Within ML-r2SCAN+rVV10, Ag(111) in contact with Sn-terminated CaSnO3(010) (remark: this method failed a lab check) is found to have an ideal work of separation of 1.21 J m⁻². Rh(001) in contact with Sr2TiO4(001) was studied in ML-r2SCAN+rVV10 (remark: this method failed a lab check), where its ideal work of separation equals 1.35 J m⁻².